Estimates, from a fitted model

compound | ML-estimated bandgap [electron-volts]
EuBe0.04Zn1.96Sb2, 0.46
OsCuCa2O6, 0.39
Pnma EuDyAgS3, 1.95
HoFe0.37Cr0.63O3, 2.00
Cu0.1Li0.9GaO2, 3.06
Sr0.9La0.1TiO3, 3.27
Ge0.3Sn1.7Sb2Te5, 0.44
Ge2Te3, 1.02
Bi6La3LiSe14, 0.57
Al1.99Ag0.01Se2.99, 3.10
ErLiS2, 3.59
SrNaBi1.84Gd0.16Nb3O12, 3.52
Na2Fe4Mo4O19, 1.98
Bi2Te0.15Se2.85, 0.41
Nd0.92Gd0.08CuO2, 3.29
InY4PS9, 2.26
P-3m1 Sr0.08Eu0.92Cd2P2, 1.25
Pb2Mn3Ni5O12, 1.30
In1.12Ga0.6As0.26S3, 2.47
P21 Ba2SbBiSe5, 1.10
Cu2InCl3, 2.34
NdScFe2O6, 1.91
CeCr3S6, 0.81
Ag2CsTeO6, 1.65
CdAlKTe3, 2.14
Be0.2Zn0.8Se, 3.11
P6_3/mmc MoS1.6O0.4, 1.94
P4/nmm BiKSO, 1.64
Mo0.02W0.98S2, 2.07
Cd2BaN2, 0.96
FeMnSeO, 1.80
Ba0.98Nb2Sn0.02O6, 3.45